Machine-learning estimates, not calculations

At the surrogate HSE06 level, a nearest-neighbor pair of interstitial O and Na replacing a Zn atom in cubic ZnS (remark: shallow levels aren't counted) shows a E(-1/-3) − E_VBM of 2.46 eV.
At the ML-estimated HSE06 level, the Sr-on-W substitution with a single Nb atom replacing W as its nearest neighbour in bulk 2H-WSe2 (remark: shallow levels aren't counted) shows a 0/-1 level, VBM-referenced of 0.44 eV.
According to surrogate HSE06, a Na atom at an interstitial site beside Te in place of one Si atom in Si-I (remark: shallow levels aren't counted) has a ε(+3/+2) referenced to the valence band edge of 0.23 eV.
At the estimated HSE06 level, the nearest-neighbour pair of substitutional Si on the O site and B at a site normally held by Be in bromellite (BeO) (remark: shallow levels aren't counted) shows a E(-3/-5) − E_VBM of 9.04 eV.
At the ML-predicted HSE06 level, the nearest-neighbour configuration of Si occupying one Mo site and substitutional Cl on the S site in bulk 2H-MoS2 (remark: shallow levels aren't counted) shows a position of the 0/-1 level above the VBM of 0.26 eV.
According to ML-predicted HSE06, a complex of zinc substituting for indium and an extra, interstitial nitrogen atom in bixbyite In2O3 (remark: shallow levels aren't counted) has a transition level above valence band (+2/+1) of 0.96 eV.
According to surrogate HSE06, the Cl_O-Hf_Zr pair in m-ZrO2 (remark: shallow levels aren't counted) has a 0/-1 charge-state transition energy above the VBM of 5.03 eV.
At the ML-predicted HSE06 level, In on Sn's site next to Y on Sn's site in rutile SnO2 in P42/mnm (remark: shallow levels aren't counted) shows a transition level above valence band (-1/-2) of 1.44 eV.
According to ML-HSE06, a nearest-neighbor pair of substitutional C on the La sublattice and substitutional Al on the La sublattice in hexagonal La2O3 (remark: shallow levels aren't counted) has a ε(-1/-3) above the valence band maximum of 4.06 eV.
According to surrogate HSE06, the La-on-Ti substitution adjacent to an extra H atom between lattice sites in anatase TiO2 (remark: shallow levels aren't counted) has a thermodynamic charge transition level (+1/0) from the valence band of 0.96 eV.
At the surrogate HSE06 level, a nearest-neighbor pair of Na on the B site and Ga on the N site in cubic BN (remark: shallow levels aren't counted) shows a thermodynamic +2/+1 level above the valence band of 1.13 eV.
At the ML-HSE06 level, the Sc_C-V_C complex in C in Fd-3m (remark: shallow levels aren't counted) shows a E(+1/0) − E_VBM of 0.57 eV.